Surrogate-model predictions

estimated r²SCAN+rVV10 gives I4/mcm Nb5Si3(101) on I4/mmm Sr4P2O(101) (remark: this method failed a lab check: work of separation) an interfacial work of separation of 1.59 J/m².
estimated r²SCAN+rVV10 gives tetragonal In(101) grown on cubic BN(111)A (remark: this method failed a lab check: work of separation) an interfacial work of separation of 1.33 J/m².
estimated r²SCAN+rVV10 predicts that rhombohedral MoB2(01-12) grown on cubic HfRu(100) has an interfacial work of separation of 4.27 J/m².
estimated r²SCAN+rVV10 gives Pm-3m NiAl(110) on P-6m2 NbN(10-10) an interfacial work of separation of 2.16 J/m².